## Ti2RhIrAs2 (space group Pm), Mo(As) defect
ML-r2SCAN with HSE06 band edges results
remark: further charges may be stable
(+1/0) thermodynamic transition level above the valence band edge: 0.8 eV

## gallium phosphide (space group F-43m), v(P) defect
ML-HSE06 results
remark: further charges may be stable
(+1/0) thermodynamic transition level above the valence band edge: 1.3 eV

## ordered CdTe0.25Se0.5S0.25 (space group I-42m), In(Cd) defect
ML-r2SCAN+rVV10 with HSE06 band edges results
remark: further charges may be stable
(+1/0) thermodynamic transition level above the valence band edge: 1.5 eV

## RaZr2F10 (space group C2/c), v(F) defect
ML-HSE06 results
remark: further charges may be stable
(+1/0) thermodynamic transition level above the valence band edge: 7.3 eV